{"formula": "film of Fe(110) on Ta₃N₅(110)", "xc": "ML-r2SCAN+rVV10 with HSE06 band edges", "electron barrier [eV]": 0.3}
{"formula": "film of Ir(001) on Mo₂N(001)", "xc": "ML-r2SCAN+rVV10", "remark": "this method failed a lab check", "work of separation [J/m²]": 4.7}
{"formula": "Zr₄Ir₇Ge₂Sb₂", "sg": "Cmm2", "xc": "ML-PBEsol", "estimated band gap [eV]": 0.0}
{"formula": "Mg3NiSb", "sg": "P-3m1", "case": "Mg and Sb on each other's sites, charge: 0", "xc": "ML-r2SCAN", "energy to exchange two nearby atoms [eV]": 1.9}
{"formula": "Ni₂B on top of InAlAs₂(110)", "xc": "ML-r2SCAN", "interface energy [J/m²]": 1.2}
{"formula": "IrNb3S6", "sg": "P6322", "case": "(20-21) surface", "xc": "ML-r2SCAN", "surface energy [J/m2]": 1.2}
{"formula": "Ti₂In₅ on top of Ga₂AsSb(110)", "xc": "ML-r2SCAN with HSE06 band edges", "remark": "this method failed a lab check", "electron barrier [eV]": 0.1}
{"formula": "Ru₃Ge", "sg": "P3̄1m", "case": "(101̄2) surface plane", "xc": "ML-r2SCAN", "adsorption energy of F by r2SCAN [eV]": -0.5}